Compound & Symmetry & Theory & Phonon zero-point energy EZP [meV atom⁻¹] \\
\hline
K5Mg2Sc5Cd3Se15 & R-3m & ML-r2SCAN+rVV10 & 26.6 \\
tetragonal Hf₂Nd₂O₅S₂ & I4/mmm, tetragonal & ML-r2SCAN meta-GGA & 53.9 \\
cubic PbSSe & P2₁3, cubic & ML-r2SCAN meta-GGA & 23.0 \\
cubic Cl₂S₂Sn₃ & I2₁3, cubic & ML-r2SCAN+rVV10 & 24.9 \\
Al2IrO5 & Pa-3 & ML-r2SCAN meta-GGA & 84 \\
monoclinic CaMo₂O₇ & P2₁/c, monoclinic & ML-r2SCAN meta-GGA & 70.6 \\
monoclinic Ba₂La₂O₅ & C2/m, monoclinic & ML-r2SCAN meta-GGA & 39.9 \\
orthorhombic BiGaNa₂ & Cmcm, orthorhombic & ML-r2SCAN+rVV10 & 21.0 \\
monoclinic FrIn₃P₂₁Te₉Zn₃ & P2₁, monoclinic & ML-r2SCAN meta-GGA & 37.9 \\
LaBiS3 & P21/m & ML-r2SCAN+rVV10 & 29.8 \\
SrTmAlSe4 & Pmn21 & ML-r2SCAN+rVV10 & 28.8 \\
monoclinic La₄O₁₄Pa₂PtZn & P2₁/c, monoclinic & ML-r2SCAN meta-GGA & 54.9 \\
tetragonal ThTi₂ & I4/mmm, tetragonal & ML-r2SCAN meta-GGA & 25.8 \\
La3Y10Si3Ag3Te21Se6 & P-1 & ML-r2SCAN+rVV10 & 23.1 \\
hexagonal S₆V₃W & P6₃22, hexagonal & ML-r2SCAN+rVV10 & 52.4 \\
rhombohedral Cu₃O₆W & R3̄, rhombohedral & ML-r2SCAN meta-GGA & 63.4 \\
monoclinic NiO₈S₂Sn & C2/m, monoclinic & ML-r2SCAN+U & 89 \\
orthorhombic IrLiNiO₄ & Imma, orthorhombic & ML-r2SCAN meta-GGA & 69.4 \\
tetragonal CdGaInS₄ & I4̄, tetragonal & ML-r2SCAN meta-GGA & 37.4 \\
Nb2Si2InSb & I-42d & ML-r2SCAN meta-GGA & 39.2 \\
triclinic B₂MnO₅Zn & P1̄, triclinic & ML-r2SCAN+U & 98 \\
rhombohedral CaO₄Sb₂ & R3̄m, rhombohedral & ML-r2SCAN+rVV10 & 57.5 \\
rhombohedral S₂TlTm & R3̄m, rhombohedral & ML-r2SCAN+rVV10 & 27.4 \\
monoclinic Ba₂Hf₃Se₈ & C2/m, monoclinic & ML-r2SCAN+rVV10 & 23.0 \\
monoclinic BiCsOSe₂Sr & P2₁/m, monoclinic & ML-r2SCAN meta-GGA & 26.2 \\
tetragonal Mo₂O₁₅Sr₇Zr₂ & I4̄, tetragonal & ML-r2SCAN+U & 54.1 \\
rhombohedral Ba₄O₆Sn & R3, rhombohedral & ML-r2SCAN meta-GGA & 42.7 \\
Fe2CoCuRh2 & R-3m & ML-r2SCAN meta-GGA & 35.1 \\
cubic ordered BaTe₀.₅Se₀.₅ & P2₁3, cubic & ML-r2SCAN+rVV10 & 16.0 \\
YRu2Sn2 & I4/mmm & ML-r2SCAN meta-GGA & 27.3 \\
monoclinic P₁₈S₇Si₃ & Cm, monoclinic & ML-r2SCAN+rVV10 & 55.0 \\
tetragonal Al₁₆C₈S₇Se & I4̄, tetragonal & ML-r2SCAN+rVV10 & 75 \\